* Mg5Al6In4Te8S12 (space group P21/c), at 300 K: ML-r²SCAN+rVV10 lattice contribution to thermal conductivity in the isotopically pure limit 2.19 W m⁻¹ K⁻¹
* ZrBi on Si(111), with segregated P: ML-r2SCAN meta-GGA interfacial energy γ 0.10 J/m²
* KEu2Cl6 (space group P-31m): ML-r²SCAN+rVV10 estimated E_gap 0.00 eV
* VSi2Hg2O7 (space group Pnma): ML-r2SCAN meta-GGA clamped-ion dielectric permittivity ε(∞) 3.91
* Zn3BeSe4 (space group I-42m), Li substituting for Zn (Li_Zn): ML-r²SCAN with HSE06 band edges (remark: further charges may be stable) acceptor level (0/−1) above Ev 0.15 eV
* bilayer CrLiH2Se6: ML-r²SCAN+rVV10 (remark: this method failed a lab check) work of separation W_sep 0.301 J/m²
* ZrNi4B (space group P6/mmm), (11-22) surface: ML-r2SCAN meta-GGA ΔE_OH* (r2SCAN) -1.69 eV
* Fr2LuBeAgF8 (space group R-3m): ML-r2SCAN meta-GGA CBM effective mass 0.56 m₀
* Ir3V/a-ZrO2, interfacial oxygen 2 nm⁻²: ML-r2SCAN meta-GGA (remark: a learned potential made the glass; this method failed a lab check) effective workfunction Φ_eff 4.71 eV
* Mg4BeZnTe3Se3 (space group Cc): ML-r²SCAN+rVV10 CBM effective mass 0.255 m₀
* Zr2ZnSn7Pt12 (space group P4/mmm): ML-r2SCAN meta-GGA modulus of rigidity 39.9 GPa
* CoCu6Sn2Ge2O13 (space group Cmcm): ML-r²SCAN+U+rVV10 modulus of rigidity 42.7 GPa